For comparison, Rb<sub>4</sub>Zr<sub>3</sub>O<sub>16</sub> has an ML-estimated formation enthalpy of -2.0 eV/atom. For comparison, Ni13Si4 has an ML-estimated formation enthalpy of -0.52 eV/atom. For comparison, Ti3Cd2O8 has an ML-estimated formation enthalpy of -2.7 eV/atom. For comparison, W<sub>3</sub>O<sub>8</sub> has an ML-estimated formation enthalpy of -2.2 eV/atom.